Approximate values from a learned model for real and hypothetical materials (not calculations).

With ML-r²SCAN+rVV10, we obtain for monoclinic CsOAg₂F (space group P2₁/c, #14) a predicted band gap of 1.39 eV.
With ML-r²SCAN, we obtain for the (113) surface of Ni5IrZn4 (space group P4/mmm) a work function of 4.77 eV.